Estimated by a model fitted to DFT

Fd-3m LaPt2(110) on a Cmcm ZrGe2(010) substrate was studied in ML-predicted r²SCAN+rVV10, where its work of separation equals 2.87 J m-2. I4/mmm Gd2BiO2(001) on a P42/mnm IrO2(101) substrate was studied in ML-predicted r²SCAN+rVV10, where its work of separation equals 4.17 J m-2. Pm-3m TiRe(111) on Fd-3m LiGa(100) was studied in ML-predicted r²SCAN+rVV10, where its work of separation equals 3.49 J m-2. Within ML-predicted r²SCAN+rVV10, R-3c Ni3C(01-12) on an I4/mmm WSi2(110) substrate is found to have a work of separation of 4.45 J m-2.